# Output of a DFT surrogate for possibly hypothetical materials

ML-r²SCAN+rVV10 with HSE06 band edges run on PrOBr (praseodymium oxide bromide) (P4/nmm), Hᵢ defect, growth conditions giving the lowest defect formation energy (remark: further charges may be stable) finished: defect formation energy at mid-gap = 1.55 eV
ML-r²SCAN+rVV10 with HSE06 band edges run on AgIn₃P₂Se₂ (P4̄m2), P_Se defect, growth conditions giving the lowest defect formation energy (remark: further charges may be stable) finished: defect formation energy at mid-gap = 0.91 eV